Please note that all values here are machine-learned estimates of the indicated method's results, not actual calculations or measurements. Some random noise has been added.

For the relaxed separation work (lower of the values for leaving the impurity on the film or on the substrate) for Pt(111)/β-gallia-structured Ga$_2$O$_3$(100) with Mn at 2.8 atoms per nm² between film and substrate (remark: not checked against measurements), the surrogate r²SCAN value is about 1.0 J m⁻².
Density functional theory with surrogate r²SCAN+rVV10 puts the relaxed work of separation (impurity left on the energetically preferred surface) for an interface holding a sheet density of 1.3e15 B atoms per cm² between Pd(111) and corundum-structured In$_2$O$_3$(11-20) (remark: this method failed a lab check: a work of adhesion's change between two substrates) at about 2.0 J m⁻².
Property: relaxed separation work; system: the Sn(100)/MoO$_2$(-101) interface after the addition of 9.2e14 P atoms per square centimetre (remark: this method has passed no lab check, and failed one on pairs that react); surrogate r²SCAN+rVV10 value: about 0.98 J m⁻².
Going by surrogate r²SCAN, the interfacial work of separation (both surfaces relaxed, impurity retained by the one that binds it more strongly) for CuAu(101) bonded to ZnF$_2$(110) with a sheet density of 8.1e14 P atoms per cm² in between (remark: not checked against measurements) should be about 0.1 J m⁻².
Note that the surrogate r²SCAN+rVV10 relaxed interfacial work of separation for the W(110)/CaZrO$_3$(001) interface with a sheet density of 6.5e14 Cl atoms per cm² (remark: this method failed a lab check: a work of adhesion's change between two substrates) is 0.3 J m⁻².
Our surrogate r²SCAN+rVV10 estimate of the relaxed separation work for TiB(210) coated with Ti(0001), with B at 0.19 monolayer coverage at the boundary (remark: this method has passed no lab check, and failed one on pairs that react) is 5.03 J m⁻².
Note on Sb(0001) on Ta-ended Ta$_2$N(0001) with 6.2e14 Mn atoms per square centimetre where the two meet (remark: this method has passed no lab check, and failed one on pairs that react): work of separation (relaxed, with the impurity staying on whichever surface gives the lower energy) with surrogate r²SCAN+rVV10 is about 3.2 J m⁻².
Evaluating the relaxed work of separation (impurity left on the energetically preferred surface) for Sc(0001) on TiSi-ended Ti$_5$Si$_3$(0001) with 10.5 S atoms per square nanometre where the two meet (remark: this method has passed no lab check, and failed one on pairs that react) with surrogate r²SCAN+rVV10 gives about 1.8 J m⁻².
At the surrogate r²SCAN+rVV10 level, the film-substrate work of separation (including relaxation, with the impurity remaining on the surface where it is more stable) for Bi(0001) bonded to Mo-ended MoB$_2$(0001) with 1.14 ML of O in between (remark: this method has passed no lab check, and failed one on pairs that react) is about 0.62 J m⁻².
Density functional theory with surrogate r²SCAN puts the relaxed work of separation for Nb(110) on Ru-ended RuSi(111) with Zr at 9.4 atoms per nm² trapped beneath the film (remark: not checked against measurements) at 3.1 J m⁻².
With surrogate r²SCAN+rVV10, the relaxed separation energy per unit area for Ni(111)/ZrSiO$_4$(101) with Cl at a coverage of 0.18 ML between film and substrate (remark: this method failed a lab check: a work of adhesion's change between two substrates) is about 0.7 J m⁻².
The surrogate r²SCAN+rVV10 number for the interfacial work of separation (both surfaces relaxed, impurity retained by the one that binds it more strongly) of the Ag(111)/CaMoO$_4$(112) stack with 12.1 atoms/nm² of S between the layers (remark: this method failed a lab check: a work of adhesion's change between two substrates) is about 0.23 J m⁻².
The surrogate r²SCAN number for the relaxed separation work (lower of the values for leaving the impurity on the film or on the substrate) of IrO$_2$(101) coated with Ir(001), with N at an areal density of 4.1 nm^-2 at the boundary (remark: not checked against measurements) is 2.38 J m⁻².
The surrogate r²SCAN value of the work of separation (relaxed, with the impurity staying on whichever surface gives the lower energy) for the CoAl(110)/rutile-structured TiO$_2$(101) junction incorporating 0.56 ML of N (remark: not checked against measurements) is 1.0 J m⁻².
